Estimated by a model fitted to DFT

Compound; Theory; Remark; Ideal work of separation [J/m^2]
hexagonal V2AlC (0001)/cubic V (100); surrogate r²SCAN+rVV10; -; 4.6
rhombohedral Ni3S2 (10-11)/cubic GaP (110); surrogate r²SCAN+rVV10; this method failed a lab check: work of separation; 0.8
orthorhombic YCuS2 (100)/cubic RbAu (100); surrogate r²SCAN+rVV10; -; 0.9
Pm-3m LaCd(110) on R3m BaTiO3(11-20); surrogate r²SCAN+rVV10; this method failed a lab check: work of separation; 2.3